Surrogate-model predictions

Al on In's site next to Al on In's site in zinc-blende InP was studied in estimated HSE06, where its binding energy of the neutral pair equals -0.1 eV.

The nearest-neighbour pair of the H_i defect and the W_Hf substitutional defect in ferroelectric orthorhombic HfO2 was studied in estimated HSE06, where its binding energy, neutral complex from neutral partners equals 1.81 eV.

Sn on Ga's site next to Sr on In's site in InGaZnO4 (space group P2/m) (an ordered alloy) was studied in estimated HSE06, where its pair binding energy (Sn_Ga(+1) + Sr_In(0) → Sn_Ga–Sr_In(+1)) equals 0.05 eV.

The Mg_Si-Y_Si pair in β-Si3N4 was studied in ML-predicted HSE06, where its binding energy with the Fermi level at the conduction band's bottom equals -1.22 eV.

Within ML-HSE06, interstitial F immediately neighbouring Cu on the Sn sublattice in α-SnO (space group P4/nmm) is found to have a pair binding energy for a Fermi level at the valence band's top of 0.46 eV.

Hf on Ga's site next to Li on Ga's site in zinc-blende GaP was studied in estimated HSE06, where its defect-pair binding energy for Hf_Ga(+1) + Li_Ga(-1) → Hf_Ga–Li_Ga(0) equals 0.51 eV.

Within ML-estimated HSE06, Al at a site normally held by Mo as a nearest neighbour of substitutional Nb on the Mo site in bulk 2H-MoS2 is found to have a binding energy with pair and constituents neutral of -0.09 eV.

Within ML-estimated HSE06, the nearest-neighbour configuration of the Zr-on-Ga substitution and Ni at an interstitial site in β-Ga2O3 (space group C2/m) is found to have a neutral binding energy of 0.07 eV.

Te occupying one O site with substitutional Ga on the Zr site as its nearest neighbour in HfZrO4 (space group Pc) (an ordered alloy) was studied in surrogate HSE06, where its binding energy of the complex formed via Ga_Zr(-1) + Te_O(-2) → Ga_Zr–Te_O(-3) equals 1.11 eV.

Within ML-HSE06, the Ti_Ga-Zn_Ga complex in zinc-blende GaSb (space group F-43m) is found to have a binding energy with pair and constituents neutral of 0.99 eV.

The nearest-neighbour configuration of one Na atom in an interstitial position and the Cl_As substitutional defect in In0.5Ga0.5As, with In and Ga in alternate (001) planes (the real alloy is mostly random) was studied in estimated HSE06, where its binding energy for E_F pinned at the valence band's top equals -0.57 eV.

An Al_Zn substitution paired with niobium replacing a zinc atom in zinc-blende ZnS was studied in surrogate HSE06, where its complex binding energy, Al_Zn(+1) + Nb_Zn(+1) → Al_Zn–Nb_Zn(+2) equals -0.32 eV.

Within ML-HSE06, a complex of Zn substituting for Ca and C at a site normally held by Ca at nearest-neighbour separation in fluorite CaF2 is found to have an equilibrium binding energy at the conduction band's bottom of 0.23 eV.

Zr occupying one Ga site paired with Li on the Ga sublattice at nearest-neighbour distance in wurtzite GaN (space group P63mc) was studied in ML-predicted HSE06, where its binding energy in the neutral charge state equals 3.34 eV.

Within ML-HSE06, In on Al's site next to P on Al's site in zinc-blende AlAs is found to have a binding energy (positive if they attract) (In_Al(0) + P_Al(+2) → In_Al–P_Al(+2)) of 0.08 eV.

Within ML-HSE06, one O atom in an interstitial position and Sr on the In sublattice side by side in bixbyite In2O3 is found to have a binding energy of the pair in charge state -1 of 0.43 eV.